Predictions of a model fitted to DFT for materials that may not exist:

Task: estimate the ML-r²SCAN with HSE06 band edges result for Eu on Ag's site in AgSbS2 in C2/c (in the growth that favours it most) (remark: further charges may be stable).
Answer: defect formation enthalpy with the Fermi energy at midgap 0.89 eV

Task: estimate the ML-r²SCAN+rVV10 with HSE06 band edges result for a F_Se center in SnAg2Te2Se in Cmc21, no. 36 (at the allowed chemical potentials that minimize its formation energy) (remark: further charges may be stable).
Answer: defect formation enthalpy with the Fermi energy at midgap 1.26 eV

Q: What does ML-r²SCAN+rVV10 with HSE06 band edges give for a Cu_i center in Li2Se2 in P-1, no. 2 (at the allowed chemical potentials that minimize its formation energy) (remark: further charges may be stable)?
A: The defect formation enthalpy with the Fermi energy at midgap is 0.94 eV.

Task: estimate the ML model of the study of a defect (r²SCAN, against HSE06's band edges) result for Cl on S's site in Ga2S3 in Cmc21 (remark: further charges may be stable).
Answer: defect formation energy at mid-gap under the most favorable growth conditions 0.58 eV

Task: estimate the ML-r²SCAN with HSE06 band edges result for a Fe_Ge center in Ca3Ge4 in P63/m, no. 176 (at the allowed chemical potentials that minimize its formation energy) (remark: further charges may be stable).
Answer: defect formation enthalpy with the Fermi energy at midgap 1.39 eV

Q: What does ML-r²SCAN+rVV10 with HSE06 band edges give for a Sn_Se center in Mo2V7Mg3Se11S4 in P1, no. 1 (at the allowed chemical potentials that minimize its formation energy) (remark: further charges may be stable)?
A: The defect formation enthalpy with the Fermi energy at midgap is 2.49 eV.

Task: estimate the ML-r²SCAN+rVV10 with HSE06 band edges result for Sn on Bi's site in Bi2Se3 in Pnma (in the growth that favours it most) (remark: further charges may be stable).
Answer: defect formation enthalpy with the Fermi energy at midgap 0.44 eV

Q: What does ML-r²SCAN+rVV10 with HSE06 band edges give for a F_Se center in GaInCu2Te2Se2 in C2, no. 5 (at the allowed chemical potentials that minimize its formation energy) (remark: further charges may be stable)?
A: The defect formation enthalpy with the Fermi energy at midgap is 1.62 eV.

Task: estimate the ML-r²SCAN with HSE06 band edges result for a Zr_i center in SnZrO4 in Cmmm, no. 65 (at the allowed chemical potentials that minimize its formation energy) (remark: further charges may be stable).
Answer: defect formation enthalpy with the Fermi energy at midgap 1.03 eV

Task: estimate the ML-r²SCAN with HSE06 band edges result for an O_F center in V3Ba5O12F in P-1, no. 2 (at the allowed chemical potentials that minimize its formation energy) (remark: further charges may be stable).
Answer: defect formation enthalpy with the Fermi energy at midgap 0.49 eV

Q: What does ML-r²SCAN+rVV10 with HSE06 band edges give for a F_Se center in SnLiLa3Se7 in P63, no. 173 (at the allowed chemical potentials that minimize its formation energy) (remark: further charges may be stable)?
A: The defect formation enthalpy with the Fermi energy at midgap is 1.42 eV.

Task: estimate the ML-r²SCAN+rVV10 with HSE06 band edges result for an Al_Sn center in SnCdP2 in I-42d, no. 122 (at the allowed chemical potentials that minimize its formation energy) (remark: further charges may be stable).
Answer: defect formation enthalpy with the Fermi energy at midgap 0.37 eV

Task: estimate the ML model of the study of a defect (r²SCAN+rVV10, against HSE06's band edges) result for Sr on Ag's site in YAg3P2Se8 in C2/c (remark: further charges may be stable).
Answer: defect formation energy at mid-gap under the most favorable growth conditions 1.41 eV

Task: estimate the ML-r²SCAN with HSE06 band edges result for N on O's site in MgZn7O8 in P3m1 (in the growth that favours it most) (remark: further charges may be stable).
Answer: defect formation enthalpy with the Fermi energy at midgap 2.43 eV

Q: What does ML-r²SCAN with HSE06 band edges give for O vacancy in Cd2SnO4 in P4122 (in the growth that favours it most) (remark: further charges may be stable)?
A: The defect formation enthalpy with the Fermi energy at midgap is -0.81 eV.

Task: estimate the ML-r²SCAN+rVV10 with HSE06 band edges result for a V_Se center in As2Ru2Au6Se5S6 in P1, no. 1 (at the allowed chemical potentials that minimize its formation energy) (remark: further charges may be stable).
Answer: defect formation enthalpy with the Fermi energy at midgap 1.29 eV

Q: What does an ML model of the study of a defect (r²SCAN, against HSE06's band edges) give for interstitial F in Al2CrO6 in Pbcn (remark: further charges may be stable)?
A: The defect formation energy at mid-gap under the most favorable growth conditions is 4.05 eV.

Task: estimate the ML-r²SCAN with HSE06 band edges result for a Te_Zn center in ordered ZnTe0.2S0.8 in I-4m2, no. 119 (at the allowed chemical potentials that minimize its formation energy) (remark: further charges may be stable).
Answer: defect formation enthalpy with the Fermi energy at midgap 2.61 eV

Q: What does an ML model of the study of a defect (r²SCAN, against HSE06's band edges) give for a Mg_In center in AlInCu2TeS3 in R3m, no. 160 (remark: further charges may be stable)?
A: The defect formation energy at mid-gap under the most favorable growth conditions is 0.15 eV.

Task: estimate the ML-r²SCAN+rVV10 with HSE06 band edges result for C on As's site in In4As3P in Pmm2 (in the growth that favours it most) (remark: further charges may be stable).
Answer: defect formation enthalpy with the Fermi energy at midgap 2.55 eV

Task: estimate the ML-r²SCAN with HSE06 band edges result for a V_O center in PtZnLa2O6 in P21/c, no. 14 (at the allowed chemical potentials that minimize its formation energy) (remark: further charges may be stable).
Answer: defect formation enthalpy with the Fermi energy at midgap 1.79 eV

Q: What does an ML model of the study of a defect (r²SCAN+rVV10, against HSE06's band edges) give for a Bi_i center in NaCs2AsBr6 in Fm-3m, no. 225 (remark: further charges may be stable)?
A: The defect formation energy at mid-gap under the most favorable growth conditions is 2.64 eV.

Task: estimate the ML-r²SCAN with HSE06 band edges result for O vacancy in Al2GeO5 in Cmcm (in the growth that favours it most) (remark: further charges may be stable).
Answer: defect formation enthalpy with the Fermi energy at midgap 1.51 eV

Task: estimate the ML-r²SCAN+rVV10 with HSE06 band edges result for a H_i center in InKBr3 in P-3, no. 147 (at the allowed chemical potentials that minimize its formation energy) (remark: further charges may be stable).
Answer: defect formation enthalpy with the Fermi energy at midgap 1.52 eV

Task: estimate the ML-r²SCAN with HSE06 band edges result for Li on Sr's site in Sr3Si2GeO9 in P-1 (in the growth that favours it most) (remark: further charges may be stable).
Answer: defect formation enthalpy with the Fermi energy at midgap 0.56 eV

Task: estimate the ML-r²SCAN with HSE06 band edges result for a S_P center in Be2Li2AsP in P4/nmm, no. 129 (at the allowed chemical potentials that minimize its formation energy) (remark: further charges may be stable).
Answer: defect formation enthalpy with the Fermi energy at midgap 0.94 eV

Q: What does ML-r²SCAN+rVV10 with HSE06 band edges give for a Ca_Y center in Ag8HoY7Ca8S24 in P2, no. 3 (at the allowed chemical potentials that minimize its formation energy) (remark: further charges may be stable)?
A: The defect formation enthalpy with the Fermi energy at midgap is -0.36 eV.

Task: estimate the ML-r²SCAN with HSE06 band edges result for a H_i center in LaOF in P4/nmm, no. 129 (at the allowed chemical potentials that minimize its formation energy) (remark: further charges may be stable).
Answer: defect formation enthalpy with the Fermi energy at midgap 1.49 eV

Task: estimate the ML model of the study of a defect (r²SCAN, against HSE06's band edges) result for a Pd_Ge center in ordered Sn0.5Ge0.5O2 in Cmmm, no. 65 (remark: further charges may be stable).
Answer: defect formation energy at mid-gap under the most favorable growth conditions 0.70 eV

Q: What does ML-r²SCAN with HSE06 band edges give for a Co_i center in ScBiSr2O6 in P21/c, no. 14 (at the allowed chemical potentials that minimize its formation energy) (remark: further charges may be stable)?
A: The defect formation enthalpy with the Fermi energy at midgap is 2.28 eV.

Task: estimate the ML-r²SCAN with HSE06 band edges result for a Zr_Sc center in Sc2YN3 in P-3m1, no. 164 (at the allowed chemical potentials that minimize its formation energy) (remark: further charges may be stable).
Answer: defect formation enthalpy with the Fermi energy at midgap -0.97 eV

Task: estimate the ML model of the study of a defect (r²SCAN+rVV10, against HSE06's band edges) result for a C_N center in WSi2N4 in R3m, no. 160 (remark: further charges may be stable).
Answer: defect formation energy at mid-gap under the most favorable growth conditions 1.04 eV